Estimates only: a machine-learned model predicted what each named method would give, and no value below is a calculation or measurement. Some random noise has been added.

This section concerns the Pd_i defect at the buried interface of YCu2-covered SiGe(001) (remark: an idealized interface), whose segregation energy per dopant atom in surrogate r2SCAN is -2.37 eV.
Result for one vanadium atom in an interstitial position at the interface of Ge(001) with an overlayer of ScNi2Ga (remark: an idealized interface), surrogate r2SCAN level, interface segregation energy (lowest-energy interface site minus semiconductor bulk site): about -2.3 eV.
Surrogate r2SCAN puts the interface segregation energy (lowest-energy interface site minus semiconductor bulk site) for a single Zr interstitial in the interfacial region of Zr5Ge3/Si(111) (remark: an idealized interface) at -2.74 eV.
For amorphous Al2Ti2O7 on Si(001) with a single Pt interstitial at the interface (remark: an idealized interface; a learned potential made the glass), surrogate r2SCAN gives the minimum segregation energy (interface minus semiconductor interior, at the most favourable site) as -0.1 eV.
The entry for the TiGa3 (relaxed from COD 1533859)/Si(001) heterointerface hosting the Ru_i defect (remark: an idealized interface) records the surrogate r2SCAN interface segregation energy (lowest-energy interface site minus semiconductor bulk site) as -2.5 eV.
Using surrogate r2SCAN, we find that the interfacial dopant segregation energy for N occupying one Si site placed at the Y5Ge3-on-Si(111) interface (remark: an idealized interface) is -3.3 eV.
